Estimates for ideal, clean interfaces

Within surrogate r²SCAN+rVV10, Pnma SrHfO3(101) on Pnma LaAsTe(001) is found to have a W_sep of 1.41 J/m^2.
an orthorhombic SrCaSi(100)/tetragonal CoF2(100) stack was studied in surrogate r²SCAN+rVV10, where its W_sep equals 1.64 J/m^2.
a cubic Au(110)/hexagonal BaAg5(0001) stack was studied in surrogate r²SCAN+rVV10, where its W_sep equals 2.35 J/m^2.
a hexagonal PtSb(10-11)/cubic TiC(100) stack was studied in surrogate r²SCAN+rVV10, where its W_sep equals 2.11 J/m^2.
an orthorhombic HfSi(001)/tetragonal NbIr(101) stack was studied in surrogate r²SCAN+rVV10, where its W_sep equals 3.81 J/m^2.
Al3Sc(111) deposited on lithium metasilicate-structured Li2SiO3(100) was studied in surrogate r²SCAN+rVV10 (remark: this method failed a lab check: a work of adhesion's change between two substrates), where its W_sep equals 0.67 J/m^2.
a hexagonal Pd2Si(10-10)/orthorhombic Ni2Si(101) stack was studied in surrogate r²SCAN+rVV10, where its W_sep equals 3.27 J/m^2.
Within surrogate r²SCAN+rVV10, P63/mmc ZrNi3(0001) on R-3m RbLaSe2(0001) (remark: this method failed a lab check: work of separation) is found to have a W_sep of 0.35 J/m^2.
a cubic YZn(100)/rhombohedral PdCoO2(0001) stack was studied in surrogate r²SCAN+rVV10, where its W_sep equals 6.17 J/m^2.
Within surrogate r²SCAN+rVV10, a cubic Mo3Al2C(100)/cubic ZrN(100) stack is found to have a W_sep of 2.69 J/m^2.
an orthorhombic WTe2(001)/cubic Ge(110) stack was studied in surrogate r²SCAN+rVV10 (remark: this method failed a lab check: work of separation), where its W_sep equals 0.44 J/m^2.
a cubic PdSb2(100)/monoclinic Ga2Se3(010) stack was studied in surrogate r²SCAN+rVV10 (remark: this method failed a lab check: work of separation), where its W_sep equals 0.62 J/m^2.